Zr3Nb6FeSbO17 (Imm2)
functional: ML-r2SCAN meta-GGA
volume-normalised absorption cross-section of a small spherical particle in water over 700–1350 nm: 2.58 μm²/μm³

NiPt2Sn8 (P-1)
functional: ML-r2SCAN meta-GGA
volume-normalised absorption cross-section of a small spherical particle in water over 700–1350 nm: 3.41 μm²/μm³

CaHfZrN3 (P21/m)
functional: ML-r2SCAN meta-GGA
volume-normalised absorption cross-section of a small spherical particle in water over 700–1350 nm: 18.1 μm²/μm³

Al14Zn4Si3Ge3 (C222)
functional: ML-r2SCAN meta-GGA
volume-normalised absorption cross-section of a small spherical particle in water over 700–1350 nm: 2.55 μm²/μm³

AlCu5Ag14 (Pmma)
functional: ML-r2SCAN meta-GGA
volume-normalised absorption cross-section of a small spherical particle in water over 700–1350 nm: 0.795 μm²/μm³

TiCo4Mg (P2/m)
functional: ML-r2SCAN meta-GGA
volume-normalised absorption cross-section of a small spherical particle in water over 700–1350 nm: 4.41 μm²/μm³

BaAgPd2N (P4/mmm)
functional: ML-r2SCAN meta-GGA
volume-normalised absorption cross-section of a small spherical particle in water over 700–1350 nm: 7.19 μm²/μm³

Lu2CuO4 (I4/mmm)
functional: ML-r2SCAN meta-GGA
volume-normalised absorption cross-section of a small spherical particle in water over 700–1350 nm: 13.8 μm²/μm³